Estimated by a model fitted to DFT

At the surrogate HSE level, a substitutional Y impurity at the Zr site complexed with an interstitial Li atom (Y_Zr–Li_i) in monoclinic zirconia (remark: shallow levels aren't counted) shows a transition level below conduction band (0/-1) of 0.01 eV. According to estimated HSE, interstitial Ni next to interstitial Si in 4H-SiC in P63mc has a binding energy (positive if they attract) (Ni_i(0) + Si_i(-1) → Ni_i–Si_i(-1)) of 1.52 eV. According to surrogate r²SCAN, Pt migration by the interstitial mechanism in InGaZnO4 in P2/m (ordered crystalline, charge +1) has a migration barrier of 1.16 eV. According to ML-estimated HSE, interstitial Bi (Bi_i) diffusion in rutile tin dioxide (q=+1) has a migration barrier of 0.95 eV. According to ML-predicted HSE, a substitutional Ge impurity at the Si site complexed with a substitutional Li impurity at the Si site (Ge_Si–Li_Si) in alpha-quartz silica in P3_221 (remark: shallow levels aren't counted) has a transition level above valence band (-2/-3) of 4.22 eV. At the ML-HSE level, a substitutional C impurity at the Ca site complexed with a substitutional O impurity at the F site (C_Ca–O_F) in α-calcium fluoride shows a binding energy (positive if they attract) (C_Ca(-3) + O_F(-1) → C_Ca–O_F(-4)) of -0.24 eV. At the ML-predicted HSE level, a substitutional La impurity at the W site complexed with a substitutional Sc impurity at the W site (La_W–Sc_W) in 2H-tungsten disulfide in P6_3/mmc shows a binding energy (positive if they attract) (La_W(-1) + Sc_W(-2) → La_W–Sc_W(-3)) of -0.65 eV. At the surrogate HSE level, a substitutional C impurity at the N site complexed with a substitutional Sr impurity at the Ga site (C_N–Sr_Ga) in gallium nitride shows a binding energy (positive if they attract) (C_N(+3) + Sr_Ga(+1) → C_N–Sr_Ga(+4)) of 3.05 eV.